Machine-learning estimates, not calculations

Formula	Space group	Case	Method	Remark	Result
monoclinic Ga2O3	-	single Mo atom replacing Ga paired with Ga at an interstitial site at nearest-neighbour distance	ML-estimated HSE06	-	binding energy associated with Mo_Ga(+2) + Ga_i(+3) → Mo_Ga–Ga_i(+5) -1.68 eV
wurtzite ZnO	P63mc	Al_Zn-Ti_Zn pair	ML-HSE06	-	binding energy (positive if they attract) (Al_Zn(+1) + Ti_Zn(+1) → Al_Zn–Ti_Zn(+2)) -0.54 eV
rhombohedral LaAlO3	-	C_Al-Hf_Al pair	ML-HSE06	shallow levels aren't counted	energy of the +2/0 transition above the valence band top 4.44 eV
silicon	-	substitutional As on the Si sublattice paired with a Cr_i interstitial	ML-estimated HSE06	shallow levels aren't counted	ε(+2/+1) − E_V 0.61 eV
zinc-blende GaSb	-	complex of the Ti_Ga substitutional defect and the Si_Sb substitutional defect at nearest-neighbour separation	estimated HSE06	-	charge-conserving binding energy for Si_Sb(-1) + Ti_Ga(+1) → Si_Sb–Ti_Ga(0) 0.31 eV
Cu2O	Pn-3m	Ga_Cu-Zr_Cu complex	ML-predicted HSE06	-	pair binding energy for a Fermi level at mid-gap 0.01 eV
HfZrO4	Pc	S_i with charge 0, ordered ferroelectric	ML-estimated r2SCAN	-	hopping barrier for long-range diffusion 0.88 eV
tetragonal ZrO2	-	Pd on interstitial sites with charge 0	ML-r2SCAN	-	long-range migration barrier 1.41 eV
polar orthorhombic HfO2	-	Y on Hf moving with a neighbouring V_Hf carrying total charge -5	ML-r2SCAN	-	migration barrier 2.87 eV
β-Si3N4	-	single Ca atom replacing Si and the Zr_Si substitutional defect side by side	surrogate HSE06	shallow levels aren't counted	transition level above valence band (-1/-2) 1.92 eV
fcc Rh	-	Ga_Rh-V_Rh pair	ML-estimated r2SCAN	-	migration barrier 1.76 eV
diamond	-	C-site Hf with an adjacent C vacancy carrying total charge -2	ML-HSE06	-	rate-limiting migration barrier 9.07 eV